Estimates, from a fitted model

For each compound: ML-estimated fusion temperature [K]; ML-estimated volume per atom [Å³]; ML-estimated highest zone-center phonon frequency [cm-1]; ML-estimated linear expansion coefficient [10⁻⁶/K]
MgHfSb2: 1459 24.7 231 11.8
ScBr<sub>3</sub> (scandium tribromide) (C2/m): 983 30.5 284 24.2
Cs<sub>2</sub>N<sub>3</sub>: 611 27.1 1959 31.9
LuCaC₂: 1939 15.88 1104 11.0
Cs<sub>0.47</sub>Rb<sub>1.53</sub>: 330 95.7 130 62.4
HfZn<sub>3</sub>: 1389 16.30 203 13.9
SrTl2S4: 918 26.1 373 17.4
YbZn<sub>13</sub>: 980 15.87 250 21.2